* Ag9O28Re3Te7Zr2 (Pmn21, No. 31), native tellurium interstitial, under the most favorable growth conditions for the defect: ML-r²SCAN with HSE06 band edges (remark: further charges may be stable) formation energy with Fermi level in mid gap 2.80 eV